Learned estimates of DFT results for known or invented materials (not simulated directly).

Task: estimate the ML-r²SCAN result for tetragonal TiGeF8 (space group I4_1/a).
Answer: valence-band hole effective mass 20.2 mₑ

Q: What does ML-r2SCAN+U give for orthorhombic radium bismuth cobalt oxide Ra2BiCoO5 (space group Cmc2_1)?
A: The valence-band hole effective mass is 6.2 mₑ.